Rough figures, taken from calculations and perturbed at random

At the approximate HSE06 level, interstitial Li diffusion in HfO2 (P21/c) (monoclinic, charge +1) shows a rate-limiting migration barrier (within the (1 0 0) plane) of 1.24 eV.